Surrogate-model predictions for known or invented materials (not first-principles results).

With ML-r2SCAN with HSE06's shift, we obtain for amorphous Ge28As17Sb7Se48 (remark: a learned potential made the glass; this method failed a lab check) a predicted Tauc gap of 1.1 eV.
Calculations on the Pna21 CdP2(100)/I4/mmm Sr3Ti2O7(001) interface with ML-r2SCAN+rVV10 with HSE06 band edges yield a valence offset (film less substrate) of 1.8 eV.
With ML-r2SCAN meta-GGA, we obtain for La in dilute solid solution in Sn (space group I41/amd, tetragonal) a heat of solution from its element of -1.6 eV.
With an ML model of a dielectric-dependent hybrid+SOC, we obtain for β-AlIn0.25Ga0.75O3/β-(In0.125Ga0.875)2O3 on a (001) β-Al0.25Ga1.75O3 substrate (remark: this method failed a lab check) a hole barrier from the first layer into the second of -0.2 eV.
With ML-r2SCAN+rVV10 with HSE06 band edges, we obtain for Cmce LaOS(111) with a Fddd TiGe2(111) overlayer, fit 2 (remark: this method failed a lab check) an electron barrier of 1.8 eV.
With ML-r2SCAN+rVV10 with HSE06 band edges, we obtain for the P21/m Zn3Mo2O9(001)/P63/mmc YCuO2(10-10) interface a valence offset (film less substrate) of -1.6 eV.
Calculations on Ba2Sr3O5 (space group P-3m1, trigonal) with ML-HSE06 hybrid DFT yield an electronic permittivity of 3.5.
Calculations on AsTeO4Br (space group Cc, monoclinic) with ML-r2SCAN+rVV10 yield a hole mass of 2.4 m_e.